Rough figures, taken from calculations and perturbed at random.

In the approximate r2SCAN (VASP, relaxed) description of Al in a void of the film (site 2, with 2 Ti and 8 Si as neighbours) at a contact of amorphous Ti0.50Si0.50 on Si, sample 8, the segregation energy from the bulk is -0.7 eV.
Density functional theory with approximate r2SCAN (VASP, relaxed, k points: 4) puts the segregation energy from the bulk for the Ga-for-Si substitution in layer 2 of a-Co0.50Si0.50/Si interface sample 1 (site 4, NN: 2 Co + 3 Si) at about -0.46 eV.
If you need the segregation energy from the bulk for the P-for-Si substitution in layer 1 of a-Ti0.50Si0.50/Si interface sample 11 (site 3, NN: 6 Ti + 2 Si), approximate r2SCAN (VASP, relaxed, k points: 4) gives about -1.0 eV.
With exchange and correlation described by approximate HSE06 (VASP, unrelaxed), the segregation energy from the bulk for C_Ge in the film at the a-Ti0.50(Si,Ge)0.50/Si0.5Ge0.5 interface (wide sample 6, site 24, coordinated by 7 Ti) is about 0.07 eV.
Approximate r2SCAN (VASP, relaxed, force limit: 0.01, spin orbit: False) predicts the segregation energy from the bulk for S in a void of the film (site 3, with 1 Hf and 5 Si as neighbours) at a contact of amorphous Hf0.50Si0.50 on Si, sample 4 to be about -2.02 eV.
With exchange and correlation described by approximate r2SCAN (VASP, relaxed, force limit: 0.01), the segregation energy from the bulk for Sb for Si in plane 3 (site 2, with 4 Si as neighbours) at a contact of amorphous Ti0.62Si0.38 on Si, sample 2 is about -0.63 eV.
In approximate HSE06+SOC, the segregation energy from the bulk associated with P_Si at the a-Ti0.33Si0.67/Si contact (plane 1, site 2, 4 Si neighbours, sample 2) is about -0.9 eV.
Checked the approximate HSE06+SOC segregation energy from the bulk for Sn_Si at the a-Ti0.50Si0.50/Si contact (plane 4, site 1, 4 Si neighbours, sample 14) and got about 0.26 eV.
Modelling the Sb-for-Si substitution in layer 1 of a-Ti0.50Si0.50/Si interface sample 7 (site 3, NN: 4 Ti + 2 Si) with approximate r2SCAN (VASP, unrelaxed, k points: 4, spin orbit: False), one finds that the segregation energy from the bulk is about -1.26 eV.
For Al for Si in plane 2 (site 2, with 2 Ge and 2 Si as neighbours) at a contact of amorphous Ti0.50(Si,Ge)0.50 on Si0.5Ge0.5, sample 3, we find the approximate r2SCAN (Ansatz, unrelaxed) segregation energy from the bulk to be -0.32 eV.
Question: For B for Si in the film (site 9, with 6 Ti and 2 Si as neighbours) at a contact of amorphous Ti0.50Si0.50 on Si, sample 8, what is the segregation energy from the bulk in approximate r2SCAN (VASP, relaxed)? Answer: about -1.00 eV.
For the segregation energy from the bulk of Sn_i in the a-Ti0.33Si0.67 layer of a contact to Si (site 1, coordination 2 Ti + 8 Si, sample 1), approximate HSE06+SOC yields 1.2 eV.
If approximate r2SCAN (Ansatz, unrelaxed) is used for As_Ge on the film side of the a-Ti0.33(Si,Ge)0.67/Si0.5Ge0.5 contact (sample 2, site 5, neighbors: 5 Ti + 1 Ge + 1 Si), the resulting segregation energy from the bulk is -0.87 eV.
This section concerns the P-for-Si substitution in layer 2 of a-Ti0.50Si0.50/Si interface sample 14 (site 2, NN: 2 Ti + 3 Si), whose segregation energy from the bulk in approximate HSE06+SOC is -0.6 eV.
Within approximate HSE06+SOC, the segregation energy from the bulk for B_Si at the a-Ti0.50Si0.50/Si contact (plane 2, site 1, 4 Si neighbours, sample 26) comes to -0.85 eV.
We report the approximate HSE06+SOC segregation energy from the bulk for S for Si in the film (site 7, with 7 Ti, 2 Ge and 1 Si as neighbours) at a contact of amorphous Ti0.50(Si,Ge)0.50 on Si0.5Ge0.5, wide sample 3 as -2.99 eV.
Note on P_Si at the a-Ti0.50Si0.50/Si contact (plane 5, site 4, 4 Si neighbours, sample 14): segregation energy from the bulk with approximate r2SCAN (Ansatz, on VASP's structure) is about 0.0 eV.
Checked the approximate r2SCAN (Ansatz, on VASP's structure) segregation energy from the bulk for C for Si in plane 2 (site 1, with 2 Ge and 2 Si as neighbours) at a contact of amorphous Ti0.50(Si,Ge)0.50 on Si0.5Ge0.5, sample 9 and got 0.10 eV.
